SiS2 in P4_2/mnm, interstitial sulfur diffusion, path: the easiest
functional: ML-r²SCAN on a learned potential's paths
migration barrier: 0.4 eV

YbYCl6 in C2, interstitial chlorine diffusion, ion charge: -1, path: the easiest
functional: ML-r²SCAN+rVV10 on a learned potential's paths
migration barrier: 0.5 eV

CaTa4O11 in P6_322, interstitial calcium diffusion, ion charge: 2, path: the easiest
functional: ML-HSE06 on a learned potential's paths
migration barrier: 1.7 eV

Hf5Mg3Sc10Cd2Te30 in Fdd2, Mg migration by the vacancy mechanism, charge: 2, path: the easiest
functional: ML-r²SCAN+rVV10 on a learned potential's paths
migration barrier: 1.3 eV

CdIn2SiAs3P in P-1, Si migration by the vacancy mechanism, path: the easiest
functional: ML-HSE06 on a learned potential's paths
migration barrier: 1.8 eV

Au5C3N in P6_3mc, vacancy-mediated gold self-diffusion, ion charge: 3, path: the easiest
functional: ML-HSE06 on a learned potential's paths
migration barrier: 0.7 eV

BiScSe3 in P-1, interstitial scandium diffusion, ion charge: 3, path: the easiest
functional: ML-HSE06 on a learned potential's paths
migration barrier: 1.5 eV

Sn12AuPd5 in C2/m, interstitial tin diffusion, path: the easiest
functional: ML-r²SCAN+rVV10 on a learned potential's paths
migration barrier: 0.4 eV

CuTiRuO6 in Pna2_1, vacancy-mediated oxygen self-diffusion, ion charge: -2, path: the easiest
functional: ML-HSE06 on a learned potential's paths
migration barrier: 0.8 eV

fcc Mg, interstitial magnesium diffusion, path: the easiest
functional: ML-r²SCAN on a learned potential's paths
migration barrier: 0.0 eV

BeAs2Te4 in R-3m, vacancy-mediated beryllium self-diffusion, ion charge: 2, path: the easiest
functional: ML-r²SCAN+rVV10 on a learned potential's paths
migration barrier: 1.3 eV

Y2GeTaN5 in Cmc2_1, interstitial tantalum diffusion, ion charge: 3, path: the easiest
functional: ML-HSE06 on a learned potential's paths
migration barrier: 1.6 eV

V5Ru6Zn in Immm, interstitial ruthenium diffusion, path: the easiest
functional: ML-r²SCAN on a learned potential's paths
migration barrier: 0.4 eV

Ti8V2Fe in C2/m, Ti migration by the vacancy mechanism, path: the easiest
functional: ML-r²SCAN on a learned potential's paths
migration barrier: 0.5 eV

Si in I4/mmm, Si migration by the vacancy mechanism, path: the easiest
functional: ML-r²SCAN on a learned potential's paths
migration barrier: 0.2 eV

BaAgSn2Se6 in C2/c, Ba migration by the vacancy mechanism, path: the easiest
functional: ML-r²SCAN on a learned potential's paths
migration barrier: 1.3 eV

Sr2SnO4 in P2_1/c, vacancy-mediated strontium self-diffusion, ion charge: 2, path: the easiest
functional: ML-r²SCAN on a learned potential's paths
migration barrier: 1.5 eV

AgBiCr2O8 in P-3m1, vacancy-mediated bismuth self-diffusion, ion charge: 3, path: the easiest
functional: ML-HSE06 on a learned potential's paths
migration barrier: 1.8 eV

Cu3TaTeS3 in R3m, vacancy-mediated copper self-diffusion, ion charge: 1, path: the easiest
functional: ML-r²SCAN on a learned potential's paths
migration barrier: 1.0 eV

Ba12NiAg5 in C2/m, vacancy-mediated barium self-diffusion, path: the easiest
functional: ML-r²SCAN+rVV10 on a learned potential's paths
migration barrier: 0.5 eV

MgSb2F12 in P-1, F migration by the vacancy mechanism, charge: -1, path: the easiest
functional: ML-HSE06 on a learned potential's paths
migration barrier: 0.6 eV

K5GaSn2 in P2_1/m, vacancy-mediated tin self-diffusion, path: the easiest
functional: ML-r²SCAN on a learned potential's paths
migration barrier: 1.1 eV

Mn2B in I4/mcm, vacancy-mediated manganese self-diffusion, path: the easiest
functional: ML-r²SCAN on a learned potential's paths
migration barrier: 1.7 eV

CoW7 in P3, vacancy-mediated tungsten self-diffusion, path: the easiest
functional: ML-r²SCAN on a learned potential's paths
migration barrier: 2.0 eV

La2NiBi2Ir in F-43m, interstitial nickel diffusion, ion charge: 1, path: the easiest
functional: ML-r²SCAN+rVV10 on a learned potential's paths
migration barrier: 0.7 eV

Gd2ZrSnO7 in P-42m, O migration by the vacancy mechanism, charge: -2, path: the easiest
functional: ML-r²SCAN on a learned potential's paths
migration barrier: 0.5 eV

UTiNb2O10 in Fddd, interstitial titanium diffusion, ion charge: 1, path: the easiest
functional: ML-HSE06 on a learned potential's paths
migration barrier: 1.7 eV

ReNi3Si8 in Pm-3m, Si migration by the interstitial mechanism, path: the easiest
functional: ML-r²SCAN on a learned potential's paths
migration barrier: 1.1 eV

BiDyO3 in C2/c, O migration by the vacancy mechanism, charge: -2, path: the easiest
functional: ML-r²SCAN on a learned potential's paths
migration barrier: 0.5 eV

CuAu-ordered CuAlS2, vacancy-mediated copper self-diffusion, ion charge: 1, path: the easiest
functional: ML-HSE06 on a learned potential's paths
migration barrier: 0.8 eV

Ge3Bi2Sb6 in R-3m, vacancy-mediated antimony self-diffusion, path: the easiest
functional: ML-r²SCAN+rVV10 on a learned potential's paths
migration barrier: 0.7 eV

YScWO6 in P-31c, vacancy-mediated yttrium self-diffusion, ion charge: 3, path: the easiest
functional: ML-r²SCAN+U on a learned potential's paths
migration barrier: 3.1 eV